Values estimated by a neural network for known or invented materials

With ML-r²SCAN+rVV10, we obtain for amorphous Ti49Bi27Mo14Si10 oxide (remark: a learned potential made the glass) a formation energy per atom (E_form) of -2.7 eV atom⁻¹.

With ML-r²SCAN+rVV10 with HSE06 band edges, we obtain for a Mg (0001)/NaTaO₃ (010) stack an electron barrier height of 0.0 eV.

Calculations on a (211)-oriented intermetallic Ni₄Zn₃Al surface in No. 123 with ML-DFT-r2SCAN yield an E_vac − EF of 4.6 eV.

With an ML model of a learned potential, we obtain for non-crystalline Te-S-Ga (33 at.% S and 5 at.% Ga, balance Te) a density of 4.9 g cm⁻³.

Calculations on the KNb₀.₅Sb₀.₅O₃–NaTaO₃ heterointerface, pseudomorphic on KTa₀.₇₅Nb₀.₂₅O₃(001) with an ML model of a dielectric-dependent hybrid + spin-orbit coupling (remark: this method failed a lab check) yield a VBO (KNb₀.₅Sb₀.₅O₃ − NaTaO₃) of -0.2 eV.

With ML-r²SCAN+rVV10 with HSE06 band edges, we obtain for Fm-3m Na2O(111) on Amm2 La4O4Se3(100) a VBO (Na₂O − La₄O₄Se₃) of -0.4 eV.

With ML-DFT-r2SCAN, we obtain for non-crystalline (Hf₀.₆₃Te₀.₃₇)O₂ (remark: a learned potential made the glass) a DC dielectric constant of 17.

Calculations on Bi₃W/a-HfO₂ with ML-DFT-r2SCAN (remark: a learned potential made the glass) yield a work of adhesion Wad for rigid separation of 0.2 J/m2.